CaOs(PO4)2 (C2/m) | ML-r2SCAN | formation energy: -2.27 eV/atom
Rh3TaZr2 (Immm) | ML-r2SCAN | formation energy: -0.77 eV/atom
Ga3Nb2Si (P6_3/mmc) | ML-PBEsol | formation energy: -0.35 eV/atom
TaSn2Ba3KO10 (P4/nmm) | ML-r2SCAN | formation energy: -2.67 eV/atom
GaRuAuMo (F-43m) | ML-r2SCAN | formation energy: 0.05 eV/atom
Ni9Mn2Zr (R-3m) | ML-r2SCAN | formation energy: -0.23 eV/atom
PaCeBa2S6 (P2_1/c) | ML-r2SCAN+rVV10 | formation energy: -2.32 eV/atom
Th2S5 (Pbcn) | ML-r2SCAN+rVV10 | formation energy: -2.01 eV/atom
Ir4Fe3Au (R-3m) | ML-r2SCAN | formation energy: -0.02 eV/atom
Eu2CrO4(CoO3) (P63mc) | ML-r2SCAN | formation energy: -2.47 eV/atom
Li4Na8TeSe2O3 (Amm2) | ML-r2SCAN | formation energy: -1.44 eV/atom
La6C3F2 (P2_1) | ML-r2SCAN | formation energy: -1.19 eV/atom
BeSbH (Pmc21) | ML-r2SCAN | formation energy: 0.00 eV/atom
La2MgIr4Sn3 (P-4m2) | ML-r2SCAN | formation energy: -0.66 eV/atom
Sn2SiSe4 (P2_12_12_1) | ML-r2SCAN+rVV10 | formation energy: -0.46 eV/atom
Lu2ZnPdO6 (P21/c) | ML-r2SCAN | formation energy: -2.42 eV/atom